Estimated by a model fitted to DFT

ML-estimated HSE06 run on m-ZrO2, Mg replacing a Zr atom next to W replacing a Zr atom finished: binding energy for Mg_Zr(0) + W_Zr(+2) → Mg_Zr–W_Zr(+2) = 0.32 eV
surrogate HSE06 run on 4H-SiC (space group P63mc), nearest-neighbor pair of a Cl atom at an interstitial site and Be on the C site finished: fixed-charge binding energy for Be_C(-1) + Cl_i(+1) → Be_C–Cl_i(0) = 2.24 eV
ML-predicted HSE06 run on zircon (ZrSiO4), nearest-neighbour pair of one Mg atom in place of a host Zr atom and Hf substituting for Si finished: binding energy for E_F pinned at mid-gap = 0.21 eV
surrogate HSE06 run on anatase TiO2, nearest-neighbor pair of Se in place of one O atom and Be substituting for Ti finished: binding energy with the Fermi level at mid-gap = 2.2 eV
ML-HSE06 run on α-quartz SiO2, Be on Si's site next to interstitial Si finished: complex binding energy for total charge -2 = 1.34 eV
surrogate HSE06 run on bixbyite Sc2O3, 1NN complex of Ti on the Sc sublattice with Be at an interstitial site finished: binding energy in the neutral charge state = 0.63 eV
estimated HSE06 run on A-La2O3, Be_i-F_i pair finished: binding energy for E_F pinned at the conduction band's bottom = 0.27 eV
surrogate HSE06 run on wurtzite GaN (space group P63mc), F on N's site next to interstitial Li finished: complex binding energy, F_N(+2) + Li_i(+1) → F_N–Li_i(+3) = -1.01 eV